Approximate values: calculated results with some random noise added.

Approximate PBE0 E_bind (positive = bound) for (C(O)-P(Si))^-1 from C(O)^-2 + P(Si)^+1 for the phosphorus–carbon complex (P(Si)–C(O)) in alpha-quartz SiO2 (remark: C_O–P_Si(-1) is lower with its parts further apart): about 2.6 eV.
Next is the vacancy–carbon complex (V(P)–C(P)) in zinc blende InP (F-43m, No. 216), where approximate HSE06 puts the E_bind (positive = bound) for (C(P)-V(P))^0 from C(P)^-1 + V(P)^+1 at about 0.5 eV.
In the case of the tellurium–beryllium complex (Te(Sb)–Be(Ga)) in zinc blende GaSb, the E_bind (positive = bound) for Fermi energy at the conduction band edge from approximate HSE06 is 0.10 eV.
Note that the approximate r²SCAN E_bind (positive = bound) for (C(N)-Y(Al))^0 from C(N)^0 + Y(Al)^0 for C on N's site next to Y on Al's site in wurtzite AlN (P63mc) is about 0.75 eV.
With approximate r²SCAN, the E_bind (positive = bound) for (La(Sr)-V(O))^+3 from La(Sr)^+1 + V(O)^+2 for the vacancy–lanthanum complex (V(O)–La(Sr)) in tetragonal TiSrO3 (remark: sensitive to the host's soft mode; the perfect host can distort, which the reference lacks) is -0.12 eV.
Approximate HSE06 predicts the E_bind (positive = bound) for (Mg(Hf)-Sn(Hf))^0 from Mg(Hf)^0 + Sn(Hf)^0 for the tin–magnesium complex (Sn(Hf)–Mg(Hf)) in m-HfO2 to be 0.3 eV.
The approximate r²SCAN number for the E_bind (positive = bound) for (Zr(Sc)-V(O))^0 from Zr(Sc)^0 + V(O)^0 of the vacancy–zirconium complex (V(O)–Zr(Sc)) in cubic Sc2O3 (Ia-3, No. 206) is 0.5 eV.
Property: E_bind (positive = bound) for (Sc(Mg)-V(Mg))^+1 from Sc(Mg)^+1 + V(Mg)^0; system: Sc on Mg's site next to a vacancy of Mg in MgO (Fm-3m); approximate r²SCAN value: about 0.46 eV.
For the copper–carbon complex (Cu(i)–C(Si)) in alpha-quartz SiO2 (remark: C_Si–Cu_i can rearrange into a lower defect), the E_bind (positive = bound) for (C(Si)-Cu(i))^+1 from C(Si)^0 + Cu(i)^+1 at the approximate r²SCAN level of theory is 0.6 eV.
Applied to the niobium–nitrogen complex (Nb(Mo)–N(S)) in 2H-MoS2, approximate HSE06 gives the E_bind (positive = bound) for Fermi energy at the valence band edge as 0.26 eV.
The approximate HSE06 data give the E_bind (positive = bound) for (Si(In)-H(i))^+2 from Si(In)^+1 + H(i)^+1 for the hydrogen–silicon complex (H(i)–Si(In)) in CuAu-type In0.5Ga0.5As (ordered alloy structure) as 0.10 eV.
For the silicon–gallium complex (Si(As)–Ga(As)) in zinc blende GaAs, the E_bind (positive = bound) for Fermi energy at the valence band edge at the approximate HSE06 level of theory is 0.63 eV.
The approximate r²SCAN functional places the E_bind (positive = bound) for (Mg(Al)-Zr(Al))^-1 from Mg(Al)^-1 + Zr(Al)^0 for Mg on Al's site next to Zr on Al's site in α-Al2O3 (R-3c) at 0.08 eV.
The approximate HSE06 functional places the E_bind (positive = bound) for Fermi energy at mid-gap for the vacancy–phosphorus complex (V(Zr)–P(Si)) in ZrSiO4 (I4_1/amd, No. 141) (remark: P_Si–v_Zr can rearrange into a lower defect; v_Zr(-4) may not be converged) at 1.37 eV.
Note that the approximate PBE0 E_bind (positive = bound) for (H(i)-H(i))^+2 from H(i)^+1 + H(i)^+1 for the hydrogen–hydrogen complex (H(i)–H(i)) in B1 MgO is -1.04 eV.
For the carbon–magnesium complex (C(i)–Mg(C)) in diamond (C), we find the approximate r²SCAN E_bind (positive = bound) for (Mg(C)-C(i))^-2 from Mg(C)^-2 + C(i)^0 to be 2.5 eV.
For reference, the approximate HSE06 E_bind (positive = bound) for (Hf(Zr)-O(i))^-2 from Hf(Zr)^0 + O(i)^-2 for the oxygen–hafnium complex (O(i)–Hf(Zr)) in monoclinic ZrO2 is 0.23 eV.
